Formula & Space group & System & Functional & Remark & Result \\
\hline
KZr$_{2}$Tl$_{3}$Br$_{9}$Cl$_{3}$ & I4/mmm & - & ML-HSE06 & - & predicted energy band gap 3.75 eV \\
YCrSi$_{2}$ & Cmcm & - & ML-r2SCAN & - & predicted energy band gap 0.00 eV \\
vanadium(110) (Im$\bar{3}$m) on top of boron(01$\bar{1}$2) (R$\bar{3}$m) & - & - & ML-r2SCAN+rVV10 with HSE06 band edges & this method failed a lab check & electron Schottky barrier 1.13 eV \\
AgGaO2 & I-42d & - & ML-HSE06 & - & high-frequency dielectric constant 4.03 \\
Nb$_{3}$B$_{2}$Ir$_{6}$C$_{4}$ & Pmmm & (110) slab & an ML model of the study of adsorption in HSE06 (starting from r2SCAN's structures) & - & sulfur adsorption energy calculated with the HSE06 hybrid functional -2.12 eV \\
LiZnTiVN$_{4}$ & I$\bar{4}$ & (110) slab & ML-r2SCAN & - & surface energy γ 1.80 J/m2 \\
Zn4Cd6Hg5Te15 & I-4m2 & - & ML-r2SCAN & - & r2SCAN high-frequency relative permittivity 9.7 \\
Zr$_{3}$Sc/amorphous hafnium oxide, with 4.5 O/nm² at the interface & - & - & ML-r2SCAN & a learned potential made the glass; this method failed a lab check & gate electrode EWF 3.47 eV \\
stack of two BaCl$_{2}$O$_{4}$ monolayers & - & - & ML-r2SCAN+rVV10 & this method failed a lab check & W$_{sep}$ 0.316 J/m2 \\
Ba$_{5}$PdHf$_{4}$O$_{14}$ & P4/m & - & ML-r2SCAN+rVV10 & - & incompressibility 163 GPa \\
amorphous Fe$_{62}$Ti$_{20}$B$_{18}$ & - & - & ML-r2SCAN & a learned potential made the glass; the modulus is about 15% above a fully relaxed glass's & modulus of elasticity in tension 154 GPa \\
NiPdPtAl & F-43m & - & ML-r2SCAN & - & E$_{f}$ -0.60 eV/atom \\
amorphous Se$_{71}$Te$_{19}$P$_{5}$Ge$_{5}$ & - & - & ML-r2SCAN+rVV10 & a learned potential made the glass & material density 4.50 g/cm3 \\
Mg2TiRh3 & P4/mmm & - & ML-revTPSS & - & E$_{f}$ -0.68 eV/atom \\
NaBaSbS$_{3}$ & P2$_{1}$/c & - & ML-r2SCAN and r2SCAN+rVV10 & - & high-frequency dielectric constant 5.22 \\
RbTaB2O6 & Pmn21 & W on Ta's site & ML-r2SCAN with HSE06 band edges & further charges may be stable & (1+/0) donor level above the valence band 3.88 eV \\
sodium fluoride (100) (Fm$\bar{3}$m) grown on YPt$_{3}$(110) (Pm$\bar{3}$m) & - & - & ML-r2SCAN+rVV10 & this method failed a lab check & ideal work of separation 0.89 J/m2 \\
zinc(0001)/single-layer antimony telluride & - & - & ML-r2SCAN+rVV10 with HSE06 band edges & this method failed a lab check & electron Schottky barrier -0.18 eV \\
ZnSTe (Te fraction 0.6875)/aluminum phosphide, strained to GaAs (001) & - & - & ML-HSE06 + SOC & this method failed a lab check & band offset VBM(ZnS$_{0.3125}$Te$_{0.6875}$) − VBM(AlP) 0.83 eV \\
V$_{2}$B$_{3}$/Ga$_{2}$AsP(110) & - & - & ML-r2SCAN & - & interface energy E$_{int}$ 1.76 J/m2 \\
monolayer GaTe on ZrSiSe & - & - & ML-r2SCAN+rVV10 & - & unrelaxed work of separation W$_{sep}$ 0.28 J/m2 \\
Co$_{21}$B$_{6}$MoW & C2/c & - & ML-r2SCAN & - & incompressibility 246 GPa \\
In$_{0.5}$Al$_{0.5}$As$_{0.9375}$Sb$_{0.0625}$/Zn$_{0.4375}$Cd$_{0.5625}$S$_{0.6875}$Te$_{0.3125}$, strained to InP (110) & - & - & ML-HSE06 + SOC & this method failed a lab check & band offset CBM(Zn$_{0.4375}$Cd$_{0.5625}$S$_{0.6875}$Te$_{0.3125}$) − CBM(In$_{0.5}$Al$_{0.5}$As$_{0.9375}$Sb$_{0.0625}$) -0.27 eV \\
Rb$_{2}$Ni$_{2}$PtS$_{4}$ & Fmmm & S on the Pt site ($\mathrm{S_{Pt}}$), in the growth that favours it most & ML-r2SCAN with HSE06 band edges & further charges may be stable & defect formation energy at mid-gap 1.06 eV \\